Predictions of a model fitted to DFT for known or invented materials (not first-principles results)

ML-r²SCAN+rVV10 gives the WSi₂N₄ monolayer/Pd(111) interface a unrelaxed work of separation of 0.62 J/m².
ML-r²SCAN+rVV10 predicts that the WS₂ monolayer/ZrSiSe interface has a unrelaxed work of separation of 0.30 J/m².
ML-r²SCAN+rVV10 gives the h-BN monolayer/Ti(10-10) interface a unrelaxed work of separation of 1.61 J/m².
ML-r²SCAN+rVV10 gives the ZrS₂ monolayer/Re(0001) interface a unrelaxed work of separation of 1.76 J/m².
ML-r²SCAN+rVV10 gives the HfSe₂ monolayer/Ir(111) interface a unrelaxed work of separation of 1.15 J/m².
ML-r²SCAN+rVV10 predicts that the PdSe₂ monolayer/graphite interface has a unrelaxed work of separation of 0.33 J/m².
ML-r²SCAN+rVV10 predicts that the antimonene monolayer/Sn(101) interface has a unrelaxed work of separation of 0.44 J/m².
ML-r²SCAN+rVV10 gives the PdSe₂ monolayer/NiSi₂(111) interface a unrelaxed work of separation of 1.84 J/m².
ML-r²SCAN+rVV10 predicts that the MoSe₂ monolayer/TaS₂ interface has a unrelaxed work of separation of 0.35 J/m².
ML-r²SCAN+rVV10 predicts that the GeSe monolayer/Sb(01-12) interface has a unrelaxed work of separation of 0.43 J/m².
ML-r²SCAN+rVV10 gives the WSSe monolayer (S side down)/Cu(100) interface a unrelaxed work of separation of 0.96 J/m².
ML-r²SCAN+rVV10 gives the BiOBr monolayer/ZrTe₂ interface a unrelaxed work of separation of 0.21 J/m².
ML-r²SCAN+rVV10 gives the WS₂ monolayer/VS₂ interface a unrelaxed work of separation of 0.32 J/m².
ML-r²SCAN+rVV10 gives monolayer MoSe2 on WSi2(110) a unrelaxed work of separation of 0.84 J/m².
ML-r²SCAN+rVV10 predicts that the ZrNCl monolayer/Pb(100) interface has a unrelaxed work of separation of 0.28 J/m².
ML-r²SCAN+rVV10 gives the MoTe₂ monolayer/Sc(0001) interface a unrelaxed work of separation of 1.64 J/m².
ML-r²SCAN+rVV10 predicts that the GaS monolayer/ZrSiS interface has a unrelaxed work of separation of 0.26 J/m².
ML-r²SCAN+rVV10 gives the PdS₂ monolayer/Sn(101) interface a unrelaxed work of separation of 0.43 J/m².
ML-r²SCAN+rVV10 predicts that the SnSe monolayer/W(100) interface has a unrelaxed work of separation of 4.53 J/m².
ML-r²SCAN+rVV10 gives the phosphorene monolayer/Y(10-10) interface a unrelaxed work of separation of 4.51 J/m².
ML-r²SCAN+rVV10 predicts that the BiOBr monolayer/RuAl(110) interface has a unrelaxed work of separation of 0.51 J/m².
ML-r²SCAN+rVV10 gives the WS₂ monolayer/MoSi₂(110) interface a unrelaxed work of separation of 0.65 J/m².
ML-r²SCAN+rVV10 gives the GaTe monolayer/Os(10-10) interface a unrelaxed work of separation of 1.57 J/m².
ML-r²SCAN+rVV10 gives the arsenene monolayer/Tl(10-10) interface a unrelaxed work of separation of 0.42 J/m².